# Learned estimates of DFT results for real and hypothetical materials (not calculations)

amorphous Cu53Hf47 oxynitride with 67% N
functional: ML-r²SCAN+rVV10
remark: a learned potential made the glass
ρ: 8.45 g/cm3